Machine-learning estimates, not calculations

crystal  space group  system  theory  result
monoclinic ZrO₂  No. 14  Mnᵢ–Mn(Zr)  surrogate HSE06  binding energy of the complex for Mn(Zr)⁰ + Mnᵢ³⁺ → (Mn(Zr)–Mnᵢ)³⁺ (positive if bound) 1.01 eV
diamond cubic Si  Fd-3m  interstitial C next to interstitial Cl  ML-HSE06  binding energy of the complex for Cᵢ⁰ + Clᵢ⁺ → (Cᵢ–Clᵢ)⁺ (positive if bound) 1.6 eV
rutile SnO₂  No. 136  Zr(Sn)–Y(Sn)  estimated HSE06  binding energy of the complex for Y(Sn)⁺ + Zr(Sn)⁰ → (Y(Sn)–Zr(Sn))⁺ (positive if bound) 0.49 eV
ordered Hf₀.₅Zr₀.₅O₂  No. 7  Si(Hf)–Cd(Hf), ordered mixed crystal  surrogate HSE06  binding energy of the complex for Cd(Hf)⁰ + Si(Hf)⁺ → (Cd(Hf)–Si(Hf))⁺ (positive if bound) 0.85 eV
bixbyite In2O3  Ia-3  Y on In's site next to Zr on In's site  ML-estimated HSE06  binding energy of the complex for Y(In)⁰ + Zr(In)⁺ → (Y(In)–Zr(In))⁺ (positive if bound) 0.07 eV
zinc-blende GaAs  -  Liᵢ–S(As)  ML-HSE06  binding energy of the complex for S(As)⁺ + Liᵢ⁺ → (S(As)–Liᵢ)²⁺ (positive if bound) -0.44 eV
rutile TiO₂  No. 136  Clᵢ–V(Ti)  estimated HSE06  binding energy of the complex for neutral pair from neutral constituents (positive if bound) -0.25 eV
α-quartz GeO₂  -  Mnᵢ–F(O)  ML-HSE06  binding energy of the complex for F(O)⁺ + Mnᵢ⁺ → (F(O)–Mnᵢ)²⁺ (positive if bound) -0.44 eV
wurtzite GaN  No. 186  Sn(Ga)–Cu(Ga)  estimated HSE06  binding energy of the complex for Cu(Ga)²⁻ + Sn(Ga)⁺ → (Cu(Ga)–Sn(Ga))⁻ (positive if bound) 0.92 eV
alpha-Al₂O₃  -  P(Al)–Hf(Al)  ML-predicted HSE06  binding energy of the complex for Hf(Al)⁻ + P(Al)²⁻ → (Hf(Al)–P(Al))³⁻ (positive if bound) 2.97 eV
wurtzite BeO  P63mc  Re on Be's site next to interstitial Fe  ML-predicted HSE06  binding energy of the complex for Re(Be)⁻ + Feᵢ²⁻ → (Re(Be)–Feᵢ)³⁻ (positive if bound) 1.61 eV
sinoite (Si₂N₂O)  -  P(Si)–Ga(Si)  surrogate HSE06  binding energy of the complex for Ga(Si)⁻ + P(Si)⁺ → (Ga(Si)–P(Si))⁰ (positive if bound) 1.02 eV
2H-MoS₂  -  Feᵢ–P(S)  estimated HSE06  binding energy of the complex for neutral pair from neutral constituents (positive if bound) 1.95 eV
α-quartz SiO₂  -  Se(O)–N(O)  estimated HSE06  binding energy of the complex for N(O)⁺ + Se(O)²⁺ → (N(O)–Se(O))³⁺ (positive if bound) 1.34 eV
zinc-blende InP  F-43m  C on P's site next to Cl on P's site  ML-estimated HSE06  binding energy of the complex for Fermi energy at mid-gap (positive if bound) 0.6 eV
diamond-cubic Ge  Fd-3m  Si on Ge's site next to interstitial K  ML-estimated HSE06  binding energy of the complex for neutral pair from neutral constituents (positive if bound) 0.03 eV
HfO2  Pca21  Be on Hf's site next to C on O's site  ML-estimated HSE06  binding energy of the complex for Be(Hf)²⁻ + C(O)²⁺ → (Be(Hf)–C(O))⁰ (positive if bound) 2.72 eV
alpha-SnO  P4/nmm  C on O's site next to Fe on Sn's site  ML-HSE06  binding energy of the complex for C(O)⁰ + Fe(Sn)⁰ → (C(O)–Fe(Sn))⁰ (positive if bound) 0.41 eV
h-BN  -  Cuᵢ–Ga(B)  surrogate HSE06  binding energy of the complex for Ga(B)⁰ + Cuᵢ²⁺ → (Ga(B)–Cuᵢ)²⁺ (positive if bound) 0.49 eV
MgO  No. 225  La(Mg)–Al(Mg)  ML-estimated HSE06  binding energy of the complex for Al(Mg)⁺ + La(Mg)⁺ → (Al(Mg)–La(Mg))²⁺ (positive if bound) -0.34 eV
CuAu-I ordered In₀.₅Ga₀.₅As  -  Si(In)–Cu(In), ordered mixed crystal  ML-predicted HSE06  binding energy of the complex for Cu(In)⁻ + Si(In)⁺ → (Cu(In)–Si(In))⁰ (positive if bound) 0.36 eV
2H-WS₂  -  Se(S)–Mg(W)  ML-HSE06  binding energy of the complex for Mg(W)²⁻ + Se(S)⁰ → (Mg(W)–Se(S))²⁻ (positive if bound) 0.05 eV
C  Fd-3m  Sc on C's site next to interstitial C  ML-HSE06  binding energy of the complex for Sc(C)⁻ + Cᵢ⁻ → (Sc(C)–Cᵢ)²⁻ (positive if bound) 2.04 eV
monoclinic Ga₂O₃  -  Liᵢ–Zr(Ga)  ML-predicted HSE06  binding energy of the complex for Zr(Ga)⁺ + Liᵢ⁺ → (Zr(Ga)–Liᵢ)²⁺ (positive if bound) -0.39 eV
cubic Sc₂O₃  -  Coᵢ–N(O)  ML-predicted HSE06  binding energy of the complex for N(O)⁻ + Coᵢ⁻ → (N(O)–Coᵢ)²⁻ (positive if bound) 0.17 eV
β-Si₃N₄  -  Beᵢ–C(N)  surrogate HSE06  binding energy of the complex for Fermi energy at the conduction band edge (positive if bound) -0.31 eV
zinc-blende SiGe  F-43m  Ga on Si's site next to S on Si's site, an ordered alloy  ML-estimated HSE06  binding energy of the complex for neutral pair from neutral constituents (positive if bound) 1.14 eV
beta-SiC  -  Mnᵢ–Clᵢ  ML-predicted HSE06  binding energy of the complex for Clᵢ⁺ + Mnᵢ⁰ → (Clᵢ–Mnᵢ)⁺ (positive if bound) 1.03 eV
antiferrodistortive SrTiO₃  -  Zn(Ti)–In(Sr)  ML-predicted HSE06  binding energy of the complex for neutral pair from neutral constituents (positive if bound) 2.68 eV
wurtzite ZnO  -  Re(Zn)–Hf(Zn)  ML-HSE06  binding energy of the complex for Fermi energy at the valence band edge (positive if bound) -2.29 eV
wurtzite AlN  -  K(Al)–Ge(Al)  ML-estimated HSE06  binding energy of the complex for Ge(Al)⁻ + K(Al)²⁻ → (Ge(Al)–K(Al))³⁻ (positive if bound) -0.34 eV
cubic BAs  No. 216  Ta(B)–S(As)  surrogate HSE06  binding energy of the complex for neutral pair from neutral constituents (positive if bound) 1.24 eV